Surrogate-model predictions

| crystal | system | functional | result |
|---|---|---|---|
| SiC | Co_Si-V_Si pair in the +2 charge state, 3C | surrogate r2SCAN | long-range migration barrier 5.25 eV |
| quartz-type GeO2 | 0 state of interstitial Mn | estimated HSE06 | migration enthalpy 0.36 eV |